Estimates for ideal, clean interfaces

PrN (100) (Fm-3m) grown on CdSe (11-20) (P6₃mc)
functional: ML-estimated r2SCAN+rVV10
work of separation W_sep: 0.61 J/m²

V₂AlC (0001) (P6₃/mmc) grown on AlAsO₄ (0001) (P3₁21)
functional: ML-estimated r2SCAN+rVV10
remark: this method failed a lab check: work of separation
work of separation W_sep: 3.42 J/m²

PbZrO₃ (100) (Pbam) grown on Cu₃TaTe₄ (110) (P-43m)
functional: ML-estimated r2SCAN+rVV10
work of separation W_sep: 0.53 J/m²

Pt₂Si (101) (I4/mmm) grown on Mo₃Si (100) (Pm-3n)
functional: ML-estimated r2SCAN+rVV10
work of separation W_sep: 3.82 J/m²

Cu₂CdSnTe₄ (001) (I-42m) grown on RuTe₂ (110) (Pa-3)
functional: ML-estimated r2SCAN+rVV10
work of separation W_sep: 0.58 J/m²

Pm-3m YAg(110) on P42/mnm IrO2(100)
functional: ML-estimated r2SCAN+rVV10
work of separation W_sep: 4.51 J/m²

Sn (110) (I4₁/amd) grown on Bi₂Se₃O₁₀ (110) (C2/c)
functional: ML-estimated r2SCAN+rVV10
remark: this method failed a lab check: work of separation
work of separation W_sep: 0.49 J/m²

BeAl₂O₄ (100) (Pnma) grown on Pb₂O₃ (10-1) (P2₁/c)
functional: ML-estimated r2SCAN+rVV10
work of separation W_sep: 1.81 J/m²